Learned estimates of DFT results for possibly hypothetical materials (not simulated directly)

formula  functional  remark  interfacial work of separation [J/m^2]
SrO-terminated cubic perovskite-structured SrTiO3(001) covered by Ir(111)  ML-r²SCAN+rVV10  this method failed a lab check  0.90
zircon-structured YPO4(100) covered by CoAl(110)  ML-r²SCAN+rVV10  this method failed a lab check  0.77
zircon-structured HfSiO4(100) covered by Sn(100)  ML-r²SCAN+rVV10  this method failed a lab check  0.53
Sc(0001) on W2B(101) (CuAl2 structure)  ML-r²SCAN+rVV10  this method failed a lab check  4.38
Mo-terminated A15-structured Mo3Si(110) covered by Pb(001)  ML-r²SCAN+rVV10  this method failed a lab check  2.34
Co2Si-structured Ni2Si(100) covered by Bi(0001)  ML-r²SCAN+rVV10  this method failed a lab check  1.37
B-terminated aluminium diboride-structured NbB2(0001) covered by Zr(0001)  ML-r²SCAN+rVV10  this method failed a lab check  5.90
scheelite-structured SrMoO4(112) covered by Cd(0001)  ML-r²SCAN+rVV10  this method failed a lab check  0.43